Compound; Method; Remark; Result
Ir(111) on BeAl2O4(100) (olivine structure); ML-r²SCAN+rVV10; this method failed a lab check; work of separation 1.52 J/m²
WC deposited on diamond (110); ML-r²SCAN with HSE06 band edges; this method failed a lab check; electron barrier 4.18 eV